Machine-learning estimates (not simulated directly):

compound & method & remark & Young modulus [GPa] \\
\hline
non-crystalline Co–Fe–B (48 at.% Co, 35 at.% Fe and 17 at.% B) & ML-r²SCAN & a learned potential made the glass; the modulus is about 15% above a fully relaxed glass's & 173 \\
amorphous Si15Te77Zr8 & ML-r²SCAN+rVV10 & a learned potential made the glass & 19 \\
Ta$_{0.71}$Al$_{0.23}$Si$_{0.06}$O$_{x}$ glass & ML-r²SCAN+rVV10 & a learned potential made the glass & 92 \\
non-crystalline Fe–Ta–Hf (39 at.% Fe, 33 at.% Ta and 28 at.% Hf) & ML-r²SCAN & a learned potential made the glass; the modulus is about 15% above a fully relaxed glass's & 115 \\
Al$_{0.66}$Nb$_{0.19}$Hf$_{0.15}$O$_{x}$ glass & ML-r²SCAN+rVV10 & a learned potential made the glass & 143 \\
non-crystalline La–Y–C (54 at.% La, 23 at.% Y and 23 at.% C, density 2.551 g/cm³) & ML-r²SCAN+rVV10 & a learned potential made the glass & 54 \\
Zr$_{0.5}$Ta$_{0.38}$Y$_{0.12}$O$_{x}$ glass & ML-r²SCAN+rVV10 & a learned potential made the glass & 119 \\
amorphous Ni73Al27 & ML-r²SCAN & a learned potential made the glass; the modulus is about 15% above a fully relaxed glass's & 125 \\
Si$_{0.47}$P$_{0.41}$Al$_{0.12}$O$_{x}$ glass & ML-r²SCAN+rVV10 & a learned potential made the glass & 60 \\
amorphous Zr90Cr10 oxide & ML-r²SCAN+rVV10 & a learned potential made the glass & 133 \\
non-crystalline W–Hf–As (61 at.% W, 23 at.% Hf and 16 at.% As) & ML-r²SCAN+rVV10 & a learned potential made the glass & 164 \\
Ta$_{0.45}$Ge$_{0.36}$W$_{0.19}$O$_{x}$ glass & ML-r²SCAN+rVV10 & a learned potential made the glass & 61 \\